Source of all values: a machine-learned model estimating the named method's output, not calculations or measurements. Some random noise has been added.

Density functional theory with ML-r2SCAN+rVV10 puts the relaxed film-substrate work of separation for the Ni(111)-on-Hf-terminated orthorhombic perovskite-type SrHfO3(010) interface carrying 8.0 atoms/nm² of N (remark: this method failed a lab check: a work of adhesion's change between two substrates) at 1.18 J m⁻².
ML-r2SCAN+rVV10 predicts the relaxed interfacial work of separation for delafossite-type PtCoO2(11-20) covered first with 12.1 Mg atoms per square nanometre and then with Fe(110) (remark: this method has passed no lab check, and failed one on pairs that react) to be 3.5 J m⁻².
The impurity-modified work of separation that ML-r2SCAN assigns to the Fe(110)/O-terminated delafossite-type PdCoO2(0001) interface with Mg at an areal density of 13.1 nm^-2 (remark: not checked against measurements) is 3.6 J m⁻².
In this work, the relaxed adhesion energy (work per area to split the interface, minimized over which surface keeps the impurity) for HfO2(001) (tetragonal zirconia type) coated with Al(111), with 0.17 ML of Cr at the boundary (remark: this method failed a lab check: a work of adhesion's change between two substrates) at the ML-r2SCAN+rVV10 level is about 1.37 J m⁻².
Based on ML-r2SCAN+rVV10, the impurity-modified work of separation for CuAu(101) on calcium hexaboride-type YB6(111) with 3.5 Cl atoms per square nanometre between them (remark: this method has passed no lab check, and failed one on pairs that react) is estimated at about 0.4 J m⁻².
Based on ML-r2SCAN, the relaxed work of adhesion for the Ag(111)/Mo-terminated A15-type Mo3Si(001) stack with Zr at a dose of 2.8e14 cm^-2 between the layers (remark: not checked against measurements) is estimated at 2.1 J m⁻².
Here the relaxed film-substrate work of separation for FeSi-type CoSi(110) covered first with O at a dose of 9.2e14 cm^-2 and then with TiN(001) (remark: this method has passed no lab check, and failed one on pairs that react) is given by ML-r2SCAN+rVV10 as 1.8 J m⁻².
[ML-r2SCAN] The relaxed work of adhesion for the TiAl(101)/rutile-type IrO2(100) junction incorporating 12.7 atoms of H per square nanometre (remark: not checked against measurements) is 3.6 J m⁻².
Applied to Cr(110) on fluorite-type SrF2(111) with 13.0 atoms/nm² of F trapped beneath the film (remark: not checked against measurements), ML-r2SCAN gives the relaxed work of separation (impurity left on the energetically preferred surface) as 0.5 J m⁻².
Modelling Ag(001)/anti-rutile-type Ti2N(101) with 0.45 ML of Mn between film and substrate (remark: not checked against measurements) with ML-r2SCAN, one finds that the separation energy per unit area (after relaxation, impurity kept on the side that minimizes the energy) is about 2.41 J m⁻².
Question: For Sb(0001) in contact with K2NiF4-type Sr2TiO4(001) across an interface containing O impurities at 8.3e14 cm⁻² (remark: not checked against measurements), what is the film-substrate work of separation (including relaxation, with the impurity remaining on the surface where it is more stable) in ML-r2SCAN? Answer: 0.1 J m⁻².
In ML-r2SCAN, the separation energy per unit area (after relaxation, impurity kept on the side that minimizes the energy) associated with an overlayer of Au(001) on rock salt-type NaCl(110) with 8.4 Cl atoms per square nanometre at the buried interface (remark: not checked against measurements) is 0.2 J m⁻².
The ML-r2SCAN relaxed work of separation (cost per unit area of detaching the film, with the impurity on the more favourable face) for Cu(001) deposited over an amount of F equivalent to 0.44 ML on C-terminated tungsten carbide-type WC(0001) (remark: not checked against measurements) is 1.5 J m⁻².
Q: What is the ML-r2SCAN relaxed separation work for In(101) deposited over Ti at 10.5 atoms per nm² on sinoite-type Si2N2O(010) (remark: not checked against measurements)? A: 2.1 J m⁻².
The ML-r2SCAN prediction for the relaxed separation energy per unit area of the Sn(100)/lithium niobate-type LiNbO3(11-20) junction incorporating C at an areal density of 5.7 nm^-2 (remark: not checked against measurements) is 0.1 J m⁻².
We report the ML-r2SCAN+rVV10 relaxed work of adhesion for the Bi(0001)/niobium monoxide-type NbO(110) stack with 13.5 atoms of Cl per square nanometre between the layers (remark: this method has passed no lab check, and failed one on pairs that react) as about 1.1 J m⁻².
The value we adopt for the ML-r2SCAN+rVV10 relaxed work of separation (impurity left on the energetically preferred surface) of Pb(111) on X1 oxyorthosilicate-type La2SiO5(100) with 2.9e14 Mn atoms per square centimetre between them (remark: this method failed a lab check: a work of adhesion's change between two substrates) is 0.73 J m⁻².
